Estimated by a model fitted to DFT

[ML-predicted HSE06] rhombohedral AlLaO₃, W-on-Al substitution paired with a Cu-on-Al substitution (W_Al–Cu_Al): binding energy (positive if they attract) (Cu_Al(-2) + W_Al(0) → Cu_Al–W_Al(-2)) = 0.22 eV
[estimated HSE06] wurtzite GaN, Si-on-Ga substitution paired with a Sb-on-Ga substitution (Si_Ga–Sb_Ga) (remark: shallow levels aren't counted): transition level above valence band (+3/+2) = 2.88 eV
[ML-HSE06] cuprite Cu₂O, interstitial Pd diffusion, charge state +2: migration barrier = 0.97 eV
[surrogate HSE06] zinc blende GaAs in F4̄3m, cubic, Ti-on-Ga substitution paired with a P-on-Ga substitution (Ti_Ga–P_Ga): binding energy (positive if they attract) (P_Ga(+1) + Ti_Ga(0) → P_Ga–Ti_Ga(+1)) = 0.28 eV
[ML-HSE06] baddeleyite (ZrO₂), Li-on-Zr substitution paired with a C-on-Zr substitution (Li_Zr–C_Zr): binding energy (positive if they attract) (C_Zr(0) + Li_Zr(0) → C_Zr–Li_Zr(0)) = 1.41 eV
[ML-estimated HSE06] monoclinic HfO2 in P21/c, Lu on Hf's site next to interstitial N: binding energy (positive if they attract) (Lu_Hf(-1) + N_i(+3) → Lu_Hf–N_i(+2)) = 1.11 eV
[ML-estimated HSE06] wurtzite BeO, Li at an interstitial site paired with a Nb-on-Be substitution (Liᵢ–Nb_Be) (remark: shallow levels aren't counted): transition level above valence band (+3/+2) = 2.89 eV
[surrogate HSE06] ceria (CeO₂), Li at an interstitial site paired with a Zn-on-Ce substitution (Liᵢ–Zn_Ce) (remark: shallow levels aren't counted): transition level above valence band (0/-1) = 0.98 eV
[ML-estimated HSE06] diamond cubic Si in Fd3̄m, cubic, Cu at an interstitial site paired with Cu at an interstitial site (Cuᵢ–Cuᵢ) (remark: shallow levels aren't counted): transition level above valence band (+2/+1) = 0.55 eV
[estimated HSE06] α-quartz SiO₂ in P3₂21, trigonal, Fe at an interstitial site paired with an Y-on-Si substitution (Feᵢ–Y_Si) (remark: shallow levels aren't counted): transition level above valence band (0/-1) = 5.47 eV
[ML-HSE06] sinoite (Si₂N₂O), Fe-on-Si substitution paired with a F-on-O substitution (Fe_Si–F_O): binding energy (positive if they attract) (F_O(+1) + Fe_Si(-1) → F_O–Fe_Si(0)) = 1.63 eV
[ML-predicted HSE06] bixbyite In₂O₃, Sn-on-In substitution paired with an As-on-In substitution (Sn_In–As_In): binding energy (positive if they attract) (As_In(+2) + Sn_In(+1) → As_In–Sn_In(+3)) = -0.56 eV
[ML-HSE06] beta-Si₃N₄, Li at an interstitial site paired with antisite Si on the N sublattice (Liᵢ–Si_N) (remark: shallow levels aren't counted): transition level above valence band (0/-2) = 5.01 eV
[surrogate HSE06] HfSiO4 in I41/amd, C on O's site next to Re on Si's site: binding energy (positive if they attract) (between neutral defects) = 3.49 eV
[estimated HSE06] ZnGaInO₄ in P2/m, monoclinic, Re-on-Zn substitution paired with a Hf-on-Ga substitution (Re_Zn–Hf_Ga), alloy in an ordered configuration: binding energy (positive if they attract) (between neutral defects) = -0.14 eV
[ML-predicted HSE06] zinc blende InP in F4̄3m, cubic, Fe at an interstitial site paired with a Ba-on-In substitution (Feᵢ–Ba_In): binding energy (positive if they attract) (between neutral defects) = 1.25 eV
[ML-predicted HSE06] zinc blende ZnSe, migration of the Te_Se–Va_Se pair, charge state +2: migration barrier = 1.85 eV
[ML-HSE06] cubic ZnS, Sr-on-Zn substitution paired with a Re-on-Zn substitution (Sr_Zn–Re_Zn): binding energy (positive if they attract) (Re_Zn(-1) + Sr_Zn(0) → Re_Zn–Sr_Zn(-1)) = 0.08 eV
[surrogate HSE06] 4H-SiC, Te-on-Si substitution paired with a Mg-on-Si substitution (Te_Si–Mg_Si): binding energy (positive if they attract) (Mg_Si(-1) + Te_Si(+2) → Mg_Si–Te_Si(+1)) = 1.12 eV
[estimated HSE06] hexagonal La₂O₃, Li at an interstitial site paired with a vacant O site (Liᵢ–Va_O): binding energy (positive if they attract) (v_O(0) + Li_i(+1) → v_O–Li_i(+1)) = 0.39 eV
[ML-HSE06] hexagonal BN, W-on-B substitution paired with a Ti-on-B substitution (W_B–Ti_B) (remark: shallow levels aren't counted): transition level above valence band (0/-1) = 4.53 eV
[estimated HSE06] Ge-I, O on a lattice site paired with In on a lattice site (O_Ge–In_Ge): binding energy (positive if they attract) (In_Ge(-1) + O_Ge(0) → In_Ge–O_Ge(-1)) = 1.18 eV
[ML-estimated HSE06] β-Ga₂O₃, vacant Ga site paired with a Li-on-Ga substitution (Va_Ga–Li_Ga) (remark: shallow levels aren't counted): transition level above valence band (-2/-3) = 2.31 eV
[surrogate HSE06] alpha-Al2O3 in R-3c, Ag on Al's site next to interstitial O (remark: shallow levels aren't counted): transition level above valence band (-2/-4) = 4.84 eV